Surrogate-model predictions

Crystal  Functional  Remark  Result
WSi2(110)/Bi(0001)  estimated r2SCAN+rVV10  -  ideal work of separation (W_sep) 1.5 J m-2
MgBr2(0001)/ZnGeN2(100)  estimated r2SCAN+rVV10  -  ideal work of separation (W_sep) 0.3 J m-2
SrN2O6(100)/K2MgH4(001)  estimated r2SCAN+rVV10  -  ideal work of separation (W_sep) 0.3 J m-2
Cu3Au(111)/B-ended VB2(0001) (aluminium diboride structure)  estimated r2SCAN+rVV10  this method has passed no lab check, and failed one on pairs that react  separation work 3.2 J m-2
Ho(0001)/BaAg2(011)  estimated r2SCAN+rVV10  -  ideal work of separation (W_sep) 1.6 J m-2
Sr2Nb5O9(001)/Ca4As2O(001)  estimated r2SCAN+rVV10  this method failed a lab check: work of separation  ideal work of separation (W_sep) 0.9 J m-2
Zr5Al3C(10-10)/Ag(111)  estimated r2SCAN+rVV10  -  ideal work of separation (W_sep) 2.5 J m-2
HfN(100)/bcc W(111)  estimated r2SCAN+rVV10  -  ideal work of separation (W_sep) 3.3 J m-2
Tb(10-10)/Ni2In3(10-10)  estimated r2SCAN+rVV10  -  ideal work of separation (W_sep) 3 J m-2
P63/mmc Nb2GaC(0001) on I4/mcm CoSn2(100)  estimated r2SCAN+rVV10  -  ideal work of separation (W_sep) 3 J m-2
ZrRu(110)/AlGaN2(010) [wurtzite (10-10)]  estimated r2SCAN+rVV10  this method failed a lab check: work of separation  ideal work of separation (W_sep) 2.8 J m-2
Mg(10-10)/ZnSe(111)B  estimated r2SCAN+rVV10  this method failed a lab check: work of separation  ideal work of separation (W_sep) 1.1 J m-2
ZnGeN2(010)/GaP(100)  estimated r2SCAN+rVV10  -  ideal work of separation (W_sep) 1.9 J m-2
RhSi(100)/In(001)  estimated r2SCAN+rVV10  -  ideal work of separation (W_sep) 1.8 J m-2
VB2(10-11)/CaAgP(10-10)  estimated r2SCAN+rVV10  this method failed a lab check: work of separation  ideal work of separation (W_sep) 2.1 J m-2
Mo3Si(110)/trigonal La2O3(0001)  estimated r2SCAN+rVV10  this method failed a lab check: work of separation  ideal work of separation (W_sep) 1.8 J m-2
Ti(0001) on WSi2(001) (molybdenum disilicide structure)  estimated r2SCAN+rVV10  this method has passed no lab check, and failed one on pairs that react  separation work 4.6 J m-2
ScGe(111)/Yb(111)  estimated r2SCAN+rVV10  -  ideal work of separation (W_sep) 1.9 J m-2
LaCd(111)/GaAsO4(0001)  estimated r2SCAN+rVV10  this method failed a lab check: work of separation  ideal work of separation (W_sep) 3.3 J m-2
ZrRu(110)/SrAl4O7(001)  estimated r2SCAN+rVV10  this method failed a lab check: work of separation  ideal work of separation (W_sep) 2.4 J m-2
NbPd3(112)/TiTe2(0001)  estimated r2SCAN+rVV10  -  ideal work of separation (W_sep) 1.6 J m-2
Ni2In3(10-10)/ThIr5(11-21)  estimated r2SCAN+rVV10  -  ideal work of separation (W_sep) 3.7 J m-2
LaCuO3(01-12)/Pt(110)  estimated r2SCAN+rVV10  -  ideal work of separation (W_sep) 3 J m-2
Fm-3m LaTe(100) on C2/m TaSb2(20-1)  estimated r2SCAN+rVV10  -  ideal work of separation (W_sep) 1.4 J m-2